| formula | space group | theory | luminous transmittance of a 10 nm thick film [%] |
|---|---|---|---|
| MnPd$_3$Ga$_2$ | P4/mmm | ML-r2SCAN meta-GGA | 35.3 |